Learned estimates of DFT results for real and hypothetical materials (not calculations):

formula; space group; theory; bulk modulus (K) [GPa]
BaKP3O9; P-6c2, No. 188; ML-DFT-r2SCAN; 46
MgRhCaSr; I-4m2, No. 119; ML-r2SCAN+rVV10; 32
In12Ru4Ca; Im-3, No. 204; ML-DFT-r2SCAN; 89
Na3MgCo2O6; C2; ML-r2SCAN+U; 128
AgHfNi4; F-43m; ML-DFT-r2SCAN; 196
Bi6ZnPd3Sb2; R-3, No. 148; ML-r2SCAN+rVV10; 73
CrCo2Zn; P4/mmm; ML-DFT-r2SCAN; 147
NiCu2Ge; P4/mmm, No. 123; ML-DFT-r2SCAN; 166
Ga18AlMn6Sr4; P321, No. 150; ML-DFT-r2SCAN; 61
Sc2Pt3Ag; P-4m2; ML-DFT-r2SCAN; 154
MgOs2P2; I4/mmm; ML-DFT-r2SCAN; 180
V5TlTe8; Cm, No. 8; ML-DFT-r2SCAN; 42
MoSr2O5; C2, No. 5; ML-DFT-r2SCAN; 61
Zn2Pt7CaP2; I4/mmm, No. 139; ML-DFT-r2SCAN; 171
Mo3WSe4S4; P-6m2, No. 187; ML-r2SCAN+rVV10; 40
Sc3Al4In2Pt3; Cmmm; ML-DFT-r2SCAN; 115
Pt2Os3Gd6K; P-62m, No. 189; ML-DFT-r2SCAN; 68
Hf6TaV2SnGe2; Fmm2; ML-r2SCAN+rVV10; 136
Ga2Ni2O5; Cm, No. 8; ML-r2SCAN+U; 188
ordered Hf0.5Zr0.5Nb3; Amm2, No. 38; ML-DFT-r2SCAN; 149
Ge2OS; Pmc21, No. 26; ML-r2SCAN+rVV10; 23
BeCd2HgTe4; Pmn21, No. 31; ML-r2SCAN+rVV10; 45
ZnIrY6; Amm2, No. 38; ML-DFT-r2SCAN; 53
InLu14LaO24; I-4m2, No. 119; ML-DFT-r2SCAN; 155
AlCu3P2; Pna21, No. 33; ML-DFT-r2SCAN; 109
Al3Na4HSi3O14; Cc, No. 9; ML-DFT-r2SCAN; 57
ScBaS2F; P4/mmm, No. 123; ML-DFT-r2SCAN; 75
W2CuYO8; P-1, No. 2; ML-DFT-r2SCAN; 95
Rh7Ga8AlMnTi7Hf8; I-4m2, No. 119; ML-DFT-r2SCAN; 152
Ba4Cr3Rh3O18; P-3m1; ML-DFT-r2SCAN; 92
Au7Os5IrFe2Al5; Amm2, No. 38; ML-DFT-r2SCAN; 198
Co3Zn3Mg4Te4; P21/m, No. 11; ML-DFT-r2SCAN; 52